Surrogate-model predictions

When the (Zn_Ge–P_Ge) defect complex in diamond-cubic Ge (space group Fd-3m, No. 227) is calculated with estimated DFT-HSE06, the pair binding energy for (P_Ge–Zn_Ge)^{1-} from P_Ge^{1+} + Zn_Ge^{2-} (energy cost of separating the pair) is 0.9 eV.

We ran ML-predicted DFT-HSE06 on the (Mo_Zn–F_O) defect complex in wurtzite ZnO and found that its pair binding energy for Fermi level at the conduction band minimum (energy cost of separating the pair) is -0.19 eV.

When the (P_Te–I_Te) defect complex in zinc-blende CdTe is calculated with ML-predicted DFT-HSE06, the pair binding energy for neutral defects (energy cost of separating the pair) is 1.89 eV.

When the (Si_Al–Fe_Al) defect complex in sapphire (Al2O3) is calculated with ML-DFT-HSE06 (remark: shallow levels aren't counted), the (3+/2+) thermodynamic transition level above the valence band edge is 0.06 eV.

We ran surrogate DFT-HSE06 on the (N_O–Mn_Ga) defect complex in beta-Ga2O3 (remark: shallow levels aren't counted) and found that its (1+/0) thermodynamic transition level below the conduction band edge is 2.33 eV.

When As on O's site next to Hf on Ga's site in InGaZnO4 (space group P2/m) (an ordered alloy) is calculated with ML-DFT-HSE06 (remark: shallow levels aren't counted), the (6+/4+) thermodynamic transition level above the valence band edge is 0.6 eV.

We ran ML-estimated DFT-HSE06 on the (Mn_i–P_As) defect complex in cubic GaAs (remark: shallow levels aren't counted) and found that its (2+/1+) thermodynamic transition level above the valence band edge is 0.27 eV.

We ran ML-DFT-r2SCAN on interstitial F (F_i) diffusion in 3C-SiC (charge state +1) and found that its migration barrier is 2.3 eV.